Predictions of a model fitted to DFT for real and hypothetical materials (not simulated directly).

rhombohedral AlAsSe₃ [R32, no. 155] was studied in ML-r2SCAN+rVV10, where its hole mass equals 0.92 m_e.